Neither calculated nor measured, every value below is a machine-learned model's estimate of what the named method would find. Some random noise has been added.

ML-estimated hybrid DFT (HSE06) predicts the binding energy (positive if they attract) (between neutral defects) for Re on Al's site next to interstitial Ta in zinc-blende AlAs (F-43m) to be 1.8 eV.
ML-estimated hybrid DFT (HSE06) | P on B's site next to interstitial Sc in h-BN (P63/mmc) | pairing energy (energy cost of separating the pair) for neutral defects | about 2.6 eV
Turning to the Ni-Zr pair (Ni_B–Zr_B) in h-boron nitride, the ML-estimated hybrid DFT (HSE06) E_b (neutral defects, > 0 is attractive) amounts to 1.2 eV.
Q: What is the ML-estimated hybrid DFT (HSE06) pair stabilization energy (energy saved by combining two neutral defects into a neutral complex) for Te at a site normally held by S and the W vacancy on neighbouring sites in WS$_{2}$ monolayer? A: 1.37 eV.
